The numbers that follow are not calculations or measurements: all are machine-learned estimates of what the specified method would give. Some random noise has been added.

System: C49-type TiSi2(001) coated with Al(001), with B at 0.75 monolayer coverage at the boundary (remark: not checked against measurements); functional: ML-r2SCAN; relaxed work of adhesion: 1.92 J/m2.
ML-r2SCAN | Au(111) on A-type sesquioxide-type La2O3(0001) with H at 0.92 monolayer coverage between them (remark: not checked against measurements) | work of separation (relaxed, with the impurity staying on whichever surface gives the lower energy) | 0.12 J/m2
With exchange and correlation described by ML-r2SCAN, the segregation energy for B substituting for Si at the Gd/SiGe(110) interface (remark: an idealized interface) is -0.5 eV.
Note that the ML-r2SCAN work of separation (relaxed separated slabs minus the joined interface, per unit area, with the impurity on its preferred side) for Ir(111) on orthorhombic perovskite-type CaSnO3(001) with an amount of H equivalent to 2/3 ML between them (remark: not checked against measurements) is 0.38 J/m2.
In ML-HSE06, the defect-pair binding energy (all species neutral, positive for attraction) associated with N at an interstitial site and the Ru-on-Ge substitution on neighbouring sites in SiGe, ordered as zinc blende (the real alloy is random) is about 1.0 eV.
The film-substrate work of separation (including relaxation, with the impurity remaining on the surface where it is more stable) obtained with ML-r2SCAN+rVV10 for the interface between Au(111) and Mo-ended rhombohedral MoB2-type MoB2(0001) containing S at an areal density of 12.7 nm^-2 (remark: this method has passed no lab check, and failed one on pairs that react) is 0.4 J/m².
The ML-HSE06 pair binding energy (neutral charge states, negative if unbound) for SiGe (F-43m) containing an empty Ge lattice site and Cr substituting for Ge as nearest neighbours is 1.7 eV.
Here the trap binding energy (last interstitial only, all species neutral, positive if trapped) for the complex formed when a single S interstitial joins a vacancy decorated with four In on adjacent substitutional sites in silicon is given by ML-HSE06 as 3.8 eV.
Q: What is the ML-r2SCAN dopant segregation energy (best interface site relative to the semiconductor interior, negative if the interface is preferred) for an interface between YNi and Si(001) containing the Mg_Si substitutional defect (remark: an idealized interface)? A: -2.5 eV.
If ML-HSE06 is used for a single C atom replacing O adjacent to an interstitial N atom in ZrSiO4, the resulting association energy (energy released on pairing, with all species neutral) is 4.5 eV.
What does ML-HSE06 give for the pair binding energy (neutral charge states, negative if unbound) of the 1NN complex of Y at a site normally held by Ge with one F atom in an interstitial position in SiGe (F-43m)? 2.3 eV.
